Surrogate-model predictions

{"formula": "rhombohedral RbIO3(11-20)/cubic CdTe(110) interface", "xc": "ML-r2SCAN+rVV10", "work of separation [J/m²]": 0.5}
{"formula": "trigonal Ta2C(0001)/tetragonal BiOBr(001) interface", "xc": "ML-r2SCAN+rVV10", "remark": "this method failed a lab check: work of separation", "work of separation [J/m²]": 0.74}
{"formula": "hexagonal Ta4AlC3(0001)/hexagonal WB2(0001) interface", "xc": "ML-r2SCAN+rVV10", "work of separation [J/m²]": 6.63}
{"formula": "cubic ZnS(110)/orthorhombic Sr3P4(010) interface", "xc": "ML-r2SCAN+rVV10", "work of separation [J/m²]": 0.9}
{"formula": "Fm-3m Ni(110) on Immm K2PtS2(011)", "xc": "ML-r2SCAN+rVV10", "remark": "this method failed a lab check: work of separation", "work of separation [J/m²]": 1.44}
{"formula": "rhombohedral Mo3Te4(01-12)/tetragonal LaCuOSe(102) interface", "xc": "ML-r2SCAN+rVV10", "remark": "this method failed a lab check: work of separation", "work of separation [J/m²]": 0.5}
{"formula": "Ce(111)–MnP-type NiSi(210) interface", "xc": "ML-r2SCAN+rVV10", "remark": "this method has passed no lab check, and failed one on pairs that react", "work of separation [J/m²]": 3.33}
{"formula": "cubic LuNiSb(110)/cubic Cs2TeCl6(110) interface", "xc": "ML-r2SCAN+rVV10", "work of separation [J/m²]": 1.49}
{"formula": "I-43d Y2C3(110) on P-4m2 AlInAs2(100) [zincblende (110)]", "xc": "ML-r2SCAN+rVV10", "remark": "this method failed a lab check: work of separation", "work of separation [J/m²]": 1.86}
{"formula": "rhombohedral ZrCl2(0001)/GaSe(0001) [P-6m2] interface", "xc": "ML-r2SCAN+rVV10", "work of separation [J/m²]": 0.24}
{"formula": "Y(0001)–ZrO2(110) (polar orthorhombic hafnia type) interface", "xc": "ML-r2SCAN+rVV10", "remark": "this method failed a lab check: a work of adhesion's change between two substrates", "work of separation [J/m²]": 2.36}
{"formula": "I-43d Y2C3(100) on Pm-3m UO3(100)", "xc": "ML-r2SCAN+rVV10", "remark": "this method failed a lab check: work of separation", "work of separation [J/m²]": 3.04}
{"formula": "cubic V3Si(100)/cubic BaS(100) interface", "xc": "ML-r2SCAN+rVV10", "remark": "this method failed a lab check: work of separation", "work of separation [J/m²]": 1.8}
{"formula": "hexagonal Ti(0001)/hexagonal Ta2AlC(0001) interface", "xc": "ML-r2SCAN+rVV10", "work of separation [J/m²]": 5.2}
{"formula": "Sc(0001) on Mo-ended Mo3Si(001) (A15 structure)", "xc": "ML-r2SCAN+rVV10", "remark": "this method has passed no lab check, and failed one on pairs that react", "work of separation [J/m²]": 3.56}
{"formula": "cubic Co2FeAl(110)/orthorhombic Au2O3(110) interface", "xc": "ML-r2SCAN+rVV10", "remark": "this method failed a lab check: work of separation", "work of separation [J/m²]": 4.18}
{"formula": "cubic Ir(111)/hexagonal Ta3AlC2(0001) interface", "xc": "ML-r2SCAN+rVV10", "work of separation [J/m²]": 6.43}
{"formula": "Pnma HfSi(001) on P-6m2 WC(11-20)", "xc": "ML-r2SCAN+rVV10", "work of separation [J/m²]": 3.51}
{"formula": "RuAl(110)–rock salt-type BaO(001) interface", "xc": "ML-r2SCAN+rVV10", "remark": "this method failed a lab check: a work of adhesion's change between two substrates", "work of separation [J/m²]": 0.92}
{"formula": "cubic HoS(100)/hexagonal Hf5Ge3(10-10) interface", "xc": "ML-r2SCAN+rVV10", "work of separation [J/m²]": 2.21}
{"formula": "cubic NiAl(110)/trigonal CaMg2As2(10-11) interface", "xc": "ML-r2SCAN+rVV10", "remark": "this method failed a lab check: work of separation", "work of separation [J/m²]": 1.02}
{"formula": "cubic Ti3InN(111)/hexagonal Ti2AlN(0001) interface", "xc": "ML-r2SCAN+rVV10", "work of separation [J/m²]": 4.99}
{"formula": "cubic SrHg(100)/cubic KMgH3(100) interface", "xc": "ML-r2SCAN+rVV10", "remark": "this method failed a lab check: work of separation", "work of separation [J/m²]": 0.5}
{"formula": "Pnma LaInO3(100) on Fm-3m Na2S(110)", "xc": "ML-r2SCAN+rVV10", "work of separation [J/m²]": 0.84}
{"formula": "trigonal IrGe4(10-11)/orthorhombic BaTiO3(010) interface", "xc": "ML-r2SCAN+rVV10", "remark": "this method failed a lab check: work of separation", "work of separation [J/m²]": 0.81}
{"formula": "cubic ScNi2(111)/orthorhombic SrCaSi(001) interface", "xc": "ML-r2SCAN+rVV10", "remark": "this method failed a lab check: work of separation", "work of separation [J/m²]": 2.49}
{"formula": "TiSi2(010) [Cmcm]/hexagonal NbAu2(11-20) interface", "xc": "ML-r2SCAN+rVV10", "work of separation [J/m²]": 3.68}
{"formula": "cubic CoSi(110)/rhombohedral RbHoO2(10-14) interface", "xc": "ML-r2SCAN+rVV10", "remark": "this method failed a lab check: work of separation", "work of separation [J/m²]": 0.98}
{"formula": "Cmcm LaRh(010) on Pm-3m LaPb3(110)", "xc": "ML-r2SCAN+rVV10", "work of separation [J/m²]": 1.62}
{"formula": "Sc(0001)–antifluorite-type Na2O(110) interface", "xc": "ML-r2SCAN+rVV10", "remark": "this method failed a lab check: a work of adhesion's change between two substrates", "work of separation [J/m²]": 2.11}
{"formula": "R-3m PtCoO2(0001) on P21/c MoO2(10-1)", "xc": "ML-r2SCAN+rVV10", "work of separation [J/m²]": 3.63}
{"formula": "tetragonal VNi3(112)/cubic Pd3Sn(111) interface", "xc": "ML-r2SCAN+rVV10", "work of separation [J/m²]": 3.69}